Surrogate-model predictions

| Crystal | Space group | Case | Method | Remark | Result |
|---|---|---|---|---|---|
| β-gallium(III) oxide | No. 12 | silver-beryllium pair (Ag$_{Ga}$–Be$_{i}$) | ML-estimated HSE | - | association energy for Ag$_{Ga}$[2-] + Be$_{i}$[2+] ⇌ (Ag$_{Ga}$-Be$_{i}$)[0] (positive means attraction) 2.39 eV |
| diamond-cubic germanium | No. 227 | carbon-platinum pair (C$_{Ge}$–Pt$_{Ge}$) | surrogate HSE | shallow levels aren't counted | (0/-) CTL below the CBM 0.26 eV |
| orthorhombic yttrium trifluoride | - | S$_{i}$ diffusion, doubly positive | estimated HSE | - | migration barrier 1.28 eV |
| hafnia | No. 29 | copper-vacancy pair (Cu$_{Hf}$–v$_{O}$) | estimated HSE | - | association energy for neutral defects (positive means attraction) 6.82 eV |
| zinc-blende indium(III) phosphide | - | Al$_{i}$ diffusion, triply positive | surrogate HSE | - | migration barrier 1.45 eV |
| BN | F-43m | Cu on B's site next to interstitial F | estimated HSE | - | association energy for Cu$_{B}$[-] + F$_{i}$[+] ⇌ (Cu$_{B}$-F$_{i}$)[0] (positive means attraction) 2.05 eV |
| HZO | No. 7 | zinc-cobalt pair (Zn$_{Hf}$–Co$_{i}$), an ordered alloy | surrogate HSE | shallow levels aren't counted | (3+/2+) CTL above the VBM 0.58 eV |
| zinc-blende cadmium telluride | - | iron-phosphorus pair (Fe$_{Cd}$–P$_{Te}$) | ML-HSE | - | association energy for neutral defects (positive means attraction) 0.55 eV |
| beta-Si3N4 | P63/m | Ta on Si's site next to a vacancy of N | ML-HSE | shallow levels aren't counted | (0/-) CTL below the CBM 2.11 eV |
| Au | Fm-3m | Zn migration by the vacancy mechanism, fcc, on Au's site, paired with a vacancy of Au | surrogate r²SCAN | - | migration barrier 0.48 eV |
| zinc-blende GaAs | F-43m | F on As's site next to interstitial Cl | surrogate HSE | - | association energy for neutral defects (positive means attraction) 1.9 eV |
| hexagonal gallium(III) nitride | - | beryllium-sodium pair (Be$_{Ga}$–Na$_{Ga}$) | ML-HSE | - | association energy for Fermi level in the middle of the gap (positive means attraction) -0.38 eV |
| zincite (zinc(II) oxide) | - | calcium-lithium pair (Ca$_{Zn}$–Li$_{Zn}$) | ML-predicted HSE | - | association energy for neutral defects (positive means attraction) 0.18 eV |
| diamond cubic silicon | - | bismuth-copper pair (Bi$_{Si}$–Cu$_{Si}$) | ML-predicted HSE | - | association energy for Bi$_{Si}$[0] + Cu$_{Si}$[2-] ⇌ (Bi$_{Si}$-Cu$_{Si}$)[2-] (positive means attraction) 1.31 eV |
| alpha-quartz germania | - | gallium-copper pair (Ga$_{Ge}$–Cu$_{i}$) | ML-HSE | - | association energy for Ga$_{Ge}$[-] + Cu$_{i}$[+] ⇌ (Ga$_{Ge}$-Cu$_{i}$)[0] (positive means attraction) 1.17 eV |
| wurtzite AlN | P63mc | vacancy of Al next to interstitial N | surrogate HSE | - | association energy for neutral defects (positive means attraction) 4.38 eV |
| cubic yttria | - | silver-zirconium pair (Ag$_{Y}$–Zr$_{Y}$) | ML-predicted HSE | - | association energy for Ag$_{Y}$[2-] + Zr$_{Y}$[+] ⇌ (Ag$_{Y}$-Zr$_{Y}$)[-] (positive means attraction) 0.71 eV |
| C | Fd-3m | As migration by the vacancy mechanism, diamond-cubic, on C's site, paired with a vacancy of C, charge -2 | ML-predicted r²SCAN | - | migration barrier 7.46 eV |
| α-quartz SiO2 | P3221 | vacancy of Si next to interstitial N | ML-HSE | - | association energy for neutral defects (positive means attraction) 4.11 eV |
| m-zirconium dioxide | - | silicon-hydrogen pair (Si$_{Zr}$–H$_{i}$) | ML-predicted HSE | - | association energy for Fermi level in the middle of the gap (positive means attraction) 0.7 eV |
| zircon (ZrSiO$_{4}$) | - | carbon-carbon pair (C$_{Si}$–C$_{Zr}$) | surrogate HSE | - | association energy for C$_{Si}$[+] + C$_{Zr}$[2+] ⇌ (C$_{Si}$-C$_{Zr}$)[3+] (positive means attraction) 0.82 eV |
| zinc-blende SiGe | - | indium-lithium pair (In$_{Si}$–Li$_{i}$), an ordered alloy | surrogate HSE | - | association energy for neutral defects (positive means attraction) 1.55 eV |
| bixbyite indium(III) oxide | - | niobium-silicon pair (Nb$_{In}$–Si$_{O}$) | ML-HSE | shallow levels aren't counted | (+/0) CTL above the VBM 2.43 eV |
| hexagonal lanthana | - | silicon-hydrogen pair (Si$_{O}$–H$_{i}$) | surrogate HSE | shallow levels aren't counted | (5+/3+) CTL above the VBM 2.41 eV |